Estimated by a model fitted to DFT

ML-HSE06 gives a single In atom replacing Si as a nearest neighbour of the C-on-Si substitution in β-Si3N4 in P63/m a binding energy (positive if they attract) (C_Si(0) + In_Si(0) → C_Si–In_Si(0)) of 1.29 eV. ML-HSE06 gives Ba on Si's site next to a vacancy of Hf in zircon-type HfSiO4 a fixed-charge binding energy (q = +1) of 4.43 eV. ML-estimated HSE06 gives Li on Ca's site next to P on Ca's site in fluorite CaF2 a fixed-charge binding energy for Li_Ca(-1) + P_Ca(-1) → Li_Ca–P_Ca(-2) of 0.1 eV. estimated HSE06 gives the C_O-N_O complex in cubic Sc2O3 in Ia-3 a pair binding energy (C_O(+6) + N_O(+1) → C_O–N_O(+7)) of -0.2 eV. ML-estimated HSE06 gives the Cl-on-S substitution and interstitial Mn on neighbouring sites in 2H-WS2 in P63/mmc (remark: shallow levels aren't counted) a +1/0 level, VBM-referenced of 0.99 eV. surrogate HSE06 gives the Sn_Hf-Be_i complex in monoclinic HfO2 a pair binding energy (Sn_Hf(0) + Be_i(+2) → Sn_Hf–Be_i(+2)) of 0.22 eV. ML-predicted HSE06 gives N on Si's site next to O on Si's site in silicon a charge-conserving binding energy for N_Si(0) + O_Si(0) → N_Si–O_Si(0) of 2.67 eV. ML-predicted HSE06 gives Zn substituting for Al with the Si-on-Al substitution as its nearest neighbour in theta-Al2O3 in C2/m (remark: shallow levels aren't counted) a location of ε(0/-2) above the valence band edge of 6.55 eV. ML-HSE06 predicts that a complex of the Y_Zr substitutional defect and Ba substituting for Zr at nearest-neighbour separation in monoclinic ZrO2 has a binding energy of the -1 complex of 0.31 eV. estimated HSE06 gives the K_C substitutional defect with a single Cl atom replacing C as its nearest neighbour in 4H-SiC (remark: shallow levels aren't counted) a (+1/0) level measured from the valence band maximum of 1.55 eV. ML-predicted HSE06 predicts that N occupying one C site and substitutional F on the C site on neighbouring sites in diamond (C) has a charge-conserving binding energy for F_C(+1) + N_C(+1) → F_C–N_C(+2) of 1.63 eV. surrogate HSE06 predicts that the Be_i-H_i complex in rutile SnO2 in P42/mnm has a fixed-charge binding energy for Be_i(+2) + H_i(+1) + 2 e⁻ → Be_i–H_i(+1) of -0.26 eV. ML-predicted HSE06 gives the nearest-neighbour configuration of Ti substituting for Cu and the B-on-Cu substitution in cuprite Cu2O a binding energy of the complex formed via B_Cu(0) + Ti_Cu(+1) → B_Cu–Ti_Cu(+1) of 0.26 eV. surrogate HSE06 gives a single Be interstitial as a nearest neighbour of interstitial H in bulk 2H-MoS2 (remark: shallow levels aren't counted) a (+1/0) level measured from the valence band maximum of 1.34 eV. ML-estimated HSE06 predicts that Li on the Ga sublattice next to substitutional O on the As site in zinc-blende GaAs in F-43m has a binding energy of the complex formed via Li_Ga(-1) + O_As(+1) → Li_Ga–O_As(0) of 1.51 eV. estimated HSE06 predicts that Y substituting for Ga paired with Y in place of one Ga atom in β-Ga2O3 has a binding energy of the neutral pair of -0.02 eV. ML-estimated HSE06 gives the Si_Y-Ti_Y pair in bixbyite Y2O3 a binding energy (positive if they attract) (Fermi level at the conduction band's bottom) of 0.29 eV. estimated HSE06 gives F at a N site paired with Lu in place of one Ga atom in wurtzite GaN an energy lowering upon pairing, F_N(0) + Lu_Ga(0) → F_N–Lu_Ga(0) of 0.73 eV. ML-predicted HSE06 predicts that the Fe_i-O_i pair in hexagonal La2O3 in P-3m1 has a binding energy of the -1 complex of 0.67 eV. surrogate HSE06 predicts that the Mn-on-B substitution and an extra Be atom between lattice sites on neighbouring sites in h-BN (remark: shallow levels aren't counted) has a location of ε(+2/+1) above the valence band edge of 0.49 eV. ML-estimated HSE06 gives the Hf_Ga-Zn_Ga pair in zinc-blende GaSb in F-43m a binding energy when E_F lies at the valence band's top of 0.25 eV. ML-r2SCAN predicts that I migration by the interstitial mechanism in HfZrO4 in Pc (ordered ferroelectric, charge +1) has a diffusion barrier of 1.19 eV. ML-predicted HSE06 predicts that a nearest-neighbor pair of Sn in place of one Ti atom and substitutional Al on the Ti sublattice in anatase TiO2 has a binding energy (positive if they attract) (Al_Ti(0) + Sn_Ti(0) → Al_Ti–Sn_Ti(0)) of 0.08 eV. surrogate HSE06 predicts that iron replacing a cerium atom next to iron at a cerium site in ceria (CeO2) has a binding energy (positive if they attract) (Fe_Ce(+2) + Fe_Ce(+2) → Fe_Ce–Fe_Ce(+4)) of -0.17 eV. estimated r2SCAN predicts that the -2 state of vacancy-assisted Hf on Cd sites (with V_Cd) in CdTe in F-43m (zinc-blende) has a migration energy of 1.42 eV. estimated r2SCAN gives the 0 state of interstitial Ge in zinc-blende InP an activation energy for migration of 0.83 eV. surrogate HSE06 gives Li on Be's site next to N on O's site in wurtzite BeO a binding energy (positive if they attract) (Li_Be(0) + N_O(+3) → Li_Be–N_O(+3)) of 2.53 eV. surrogate r2SCAN gives migration of interstitial rhenium in YF3 in Pnma (orthorhombic, charge +3) a migration barrier of 2.05 eV. estimated r2SCAN gives vacancy-mediated Se_P (V_P partner) in charge state -2 in GaP (zinc-blende) an energy barrier for diffusion (excluding formation) of 3.09 eV. ML-estimated HSE06 gives Ga substituting for O as a nearest neighbour of substitutional Al on the Zn site in B4 ZnO a binding energy for all-neutral constituents of 2.25 eV. estimated HSE06 predicts that S on O's site next to S on O's site in alpha-quartz GeO2 has an association energy for S_O(0) + S_O(0) → S_O–S_O(0) of 0.17 eV. ML-estimated HSE06 predicts that the nearest-neighbour configuration of a single Cu interstitial and F at an interstitial site in α-quartz SiO2 has a binding energy of the neutral pair of 5.87 eV.